Estimates from a network trained on simulations for real and hypothetical materials

When C on As's site in BeAs2 (space group C2/c) is calculated with ML-r2SCAN with HSE06 band edges (remark: further charges may be stable), the E(-/0) - E_VBM is 0.01 eV.